ML-r²SCAN predicts that Sb₅AuGa₂ (Immm) has a ρ_calc of 7.26 g/cm^3.
ML-r²SCAN predicts that MnZrPt2Al2 (P-3m1) has an electronic density of states at the Fermi level N(E_F) of 0.455 per eV per atom.